| Crystal | Space group | Case | Functional | Valence band maximum below the vacuum level [eV] |
|---|---|---|---|---|
| ordered Zn0.8Cd0.2S(310) slab | I4/m | - | ML-DFT-r2SCAN | 5.6 |
| C6H8N4O4 | P2 | (010) surface | ML-r²SCAN+rVV10 | 6.0 |
| K4Au6S5 | P-62c | (10-10) surface | ML-r²SCAN+rVV10 | 4.1 |
| NaGdMg2(BF4)8(100) slab | C2/m | - | ML-r²SCAN+rVV10 | 9.8 |
| TlAsS4 | I-4 | (132) surface | ML-DFT-r2SCAN | 6.1 |
| Ba2Ta2O7(110) slab | C2/m | - | ML-DFT-r2SCAN | 5.9 |
| BaTiS3 | I4/mcm | (100) surface | ML-DFT-r2SCAN | 5.9 |
| CsRa3TaO6(0001) slab | R-3c | - | ML-DFT-r2SCAN | 2.2 |
| Sc2AlOsO6(112) slab | P2_1/c | - | ML-DFT-r2SCAN | 4.8 |
| AgIn2Al2P3Se2(114) slab | I-4m2 | - | ML-r²SCAN+rVV10 | 5.6 |
| Tl2Sr(TeO3)2(151) slab | C2/m | - | ML-r²SCAN+rVV10 | 5.1 |
| CdBe2Se2O(100) slab | Imm2 | - | ML-DFT-r2SCAN | 6.1 |